Estimates for ideal, clean interfaces

Pm-3m HoTl(100) on Fm-3m Ag(111) | ML-r2SCAN+rVV10 | interfacial work of separation 2.31 J m⁻²
cubic Cu (100)/cubic ScB12 (110) stack | ML-r2SCAN+rVV10 | interfacial work of separation 3.74 J m⁻²
Ti-terminated CaTiO3 (010) covered by Pt (111) | ML-r2SCAN+rVV10 (remark: this method failed a lab check: a work of adhesion's change between two substrates) | interfacial work of separation 1.4 J m⁻²
tetragonal Hf3Te2 (001)/cubic SrS (100) stack | ML-r2SCAN+rVV10 (remark: this method failed a lab check: work of separation) | interfacial work of separation 0.32 J m⁻²
cubic TaN (100)/cubic Ni3Ge (100) stack | ML-r2SCAN+rVV10 | interfacial work of separation 3.8 J m⁻²
orthorhombic ZrSi2 (021)/trigonal Ti2O (10-10) stack | ML-r2SCAN+rVV10 | interfacial work of separation 3.94 J m⁻²
Pnma GeS(001) on Cmcm CaPtO3(110) | ML-r2SCAN+rVV10 | interfacial work of separation 1.79 J m⁻²
hexagonal WS2 (0001)/cubic CsPbCl3 (110) stack | ML-r2SCAN+rVV10 | interfacial work of separation 0.21 J m⁻²
P4/mmm TiAl(101) on Fm-3m AcH2(110) | ML-r2SCAN+rVV10 | interfacial work of separation 1.46 J m⁻²
Mo5Si3 (101) covered by Pd (001) | ML-r2SCAN+rVV10 (remark: this method has passed no lab check, and failed one on pairs that react) | interfacial work of separation 4.3 J m⁻²
Cmcm ScGe(001) on P63/mmc Ti2AlC(0001) | ML-r2SCAN+rVV10 | interfacial work of separation 3.18 J m⁻²
orthorhombic Fe3C (010)/tetragonal ZnSnAs2 (110) stack | ML-r2SCAN+rVV10 (remark: this method failed a lab check: work of separation) | interfacial work of separation 2.44 J m⁻²
HfGeO4 (001) covered by Ce (111) | ML-r2SCAN+rVV10 (remark: this method failed a lab check: a work of adhesion's change between two substrates) | interfacial work of separation 2.78 J m⁻²
Fm-3m Ag(111) on Pna21 CdP2(100) | ML-r2SCAN+rVV10 (remark: this method failed a lab check: work of separation) | interfacial work of separation 1.11 J m⁻²
P6/mmm LaZn5(10-10) on Pmmn Cu3Al(021) | ML-r2SCAN+rVV10 | interfacial work of separation 2.97 J m⁻²
hexagonal NbAu2 (10-10)/monoclinic Y2S3 (10-1) stack | ML-r2SCAN+rVV10 (remark: this method failed a lab check: work of separation) | interfacial work of separation 1.67 J m⁻²